ML estimates

With ML-HSE06 hybrid DFT, we obtain for Hf3ScCr2Ag3Te12 (Pc) a predicted electronic band gap E_g with SOC included of 0.24 eV.

Calculations on Tl₃Mn₂GeCl₉ (#164) with ML-HSE06 hybrid DFT yield a predicted electronic band gap E_g with SOC included of 3.57 eV.

Calculations on Ru4AlSi3 (R3) with ML-r2SCAN meta-GGA yield a predicted electronic band gap E_g with SOC included of 0.00 eV.

Calculations on RbAu(IO₃)₄ (#5) with ML-r2SCAN meta-GGA yield a predicted electronic band gap E_g with SOC included of 2.56 eV.

With ML-r2SCAN meta-GGA, we obtain for Y₇Co₂Se₂ (#194) a predicted electronic band gap E_g with SOC included of 0.00 eV.

Calculations on RbPu4TlAu2Br16 (Cm) with ML-r²SCAN+rVV10 yield a predicted electronic band gap E_g with SOC included of 0.56 eV.

With ML-r2SCAN meta-GGA, we obtain for Pd₃PtIn₄ (#166) a predicted electronic band gap E_g with SOC included of 0.00 eV.

With ML-r²SCAN+U, we obtain for PbGdFe₂H₆ (#44) a predicted electronic band gap E_g with SOC included of 0.26 eV.